# Properties predicted by machine learning for materials that may not exist

Calculations on RbIrS₂O₈ in P1̄ with ML-hybrid DFT (HSE06) yield an estimated band gap of 4.03 eV.
Calculations on Cs2Cd6S7 in P-421m with ML-DFT (r2SCAN) yield a bulk modulus of 38.8 GPa.
With ML-r²SCAN with HSE06's shift, we obtain for amorphous Zr–Hf–O–N (31.6 at.% Zr, 3.9 at.% Hf, 51.6 at.% O and 12.9 at.% N) (remark: a learned potential made the glass; this method failed a lab check) an estimated Tauc gap of 3.63 eV.
With ML-hybrid DFT (HSE06), we obtain for LiSn(NH2)3 in P21/c an estimated band gap of 3.78 eV.
With ML-DFT (r2SCAN), we obtain for the (131) surface of TiTa8W2 in C2/m a work function of 4.78 eV.
With ML-hybrid DFT (HSE06), we obtain for V_Fe in Bi₇FeN₈ in Cm (remark: further charges may be stable) a transition level above valence band (0/-1) of 0.90 eV.
Calculations on GaTlS in P31m with ML-r²SCAN+rVV10 yield a bulk modulus of 30.0 GPa.
Calculations on the (10-1) surface of Cs2CeY2S6 in C2/m with ML-r²SCAN+rVV10 yield a surface energy of 0.45 J/m².
Calculations on Zr_Zn in Zn₂TeSe in P4̄m2 with an ML model of the study of a defect (r²SCAN+rVV10, against HSE06's band edges, with one trapped carrier's self-interaction removed) (remark: further charges may be stable) yield a defect's formation energy in mid-gap, under the growth that favours it of 1.88 eV.
Calculations on the (2-1-12) surface of TiCr2VTe6 in P-31c with ML-DFT (r2SCAN) yield a work function of 4.92 eV.
With ML-DFT (r2SCAN), we obtain for ZnMn₃USe₃S₃ in P2₁3 a mean electron effective mass of 6.9 electron masses.
Calculations on V_N in CuIn₂Si₂Ge₆N₁₃ in C2 with ML-hybrid DFT (HSE06) (remark: further charges may be stable) yield a transition level above valence band (+1/0) of 1.56 eV.
With an ML model of a dielectric-dependent hybrid + SOC, we obtain for the β-Ga₁.₂₅Al₀.₇₅O₃–β-Al₀.₇₅In₀.₅Ga₀.₇₅O₃ heterointerface, strained to β-AlIn₀.₂₅Ga₀.₇₅O₃ (010) (remark: this method failed a lab check) a hole barrier from the first layer into the second of -0.04 eV.
Calculations on amorphous Al–Hf–Sr–O (29 at.% Al, 6 at.% Hf, 4.8 at.% Sr and 60.2 at.% O) with ML-r²SCAN+rVV10 (remark: a learned potential made the glass) yield a formation energy of -3.33 eV/atom.
Calculations on the Ga₀.₉₃₇₅In₀.₀₆₂₅As–Ga₀.₁₂₅In₀.₈₇₅P heterointerface, strained to Al₀.₆₈₇₅Ga₀.₃₁₂₅As (001) with ML-HSE06 + SOC (remark: this method failed a lab check) yield a hole barrier from the first layer into the second of 0.35 eV.
Calculations on a film of orthorhombic IrSi(101) on β-WP₂(010) with ML-r²SCAN+rVV10 (remark: this method failed a lab check) yield a work of separation of 2.15 J/m².